ML estimates for possibly hypothetical materials (not first-principles results)

With ML-r2SCAN meta-GGA, we obtain for MgNi2RuB (space group P4/mmm) (remark: probably metallic, and in good metals electrons carry most of the heat) a minimum lattice thermal conductivity of 1.5 W/(m K).